At the ML-r2SCAN with hybrid band edges level, a GaN channel with an amorphous Hf0.7B0.3O1.59N0.18 dielectric (remark: a learned potential made the glass; this method failed a lab check) shows an electron barrier of 2.10 eV.

According to ML-r2SCAN, Co1 Ir1 V2 [P4/mmm, No. 123] has a shear modulus of 105 GPa.

At the ML-r2SCAN level, a-CoWSiP (atomic ratio Co:W:Si:P = 69:16:7:8) (remark: a learned potential made the glass) shows a density of 10.68 g/cm³.

According to ML-r2SCAN, In3 Te4 [P63/m, No. 176] (remark: without LO-TO splitting) has a top optical phonon of 172 cm⁻¹.

According to ML-r2SCAN, Cu with Li in solid solution (900 K) has a free energy of segregation to grain boundaries of -0.23 eV.

According to ML-r2SCAN+rVV10, Co(0001) on TiSi2(111) (C49 structure) (remark: this method failed a lab check) has a work of separation of 3.62 J/m².

At the ML-r2SCAN level, a Sc5Si3/BP(001) Schottky junction shows an interface energy of 0.58 J/m².

At the ML-r2SCAN+rVV10 level, PtSe2 monolayer contacted by PtTe shows a unrelaxed work of separation of 0.35 J/m².

According to ML-r2SCAN+rVV10 with HSE06 band edges, the Ta2C(0001)/Li3NbO4(100) interface (remark: this method failed a lab check) has an electron barrier of 0.95 eV.

According to ML-r2SCAN, a MoN/InP(001) Schottky junction has an interface energy of -2.30 J/m².

At the ML-r2SCAN+rVV10 level, Bi2Se3 monolayer contacted by Ta2Se shows a unrelaxed work of separation of 0.33 J/m².

According to ML-r2SCAN+rVV10, non-crystalline In17Si10.6Ga10.2O62.1 (remark: a learned potential made the glass) has a Young's modulus of 94 GPa.

According to ML-HSE06, Pm on Cu's site in Cu3VSe4 [P-43m] (remark: further charges may be stable; 4f levels left out) has a transition level above valence band (0/-1) of 1.33 eV.

At the ML-r2SCAN+rVV10 level, non-crystalline Nb21.6Sn4.1P3.5O70.8 (remark: a learned potential made the glass) shows a density of 4.20 g/cm³.

According to ML-r2SCAN, La2Pd7Al12 [P-6] has an estimated band gap of 0.00 eV.

At the ML-r2SCAN+rVV10 with HSE06 band edges level, Ca2Ta2O7(110) deposited on HfSiO4(100) shows a valence offset (film less substrate) of 2.35 eV.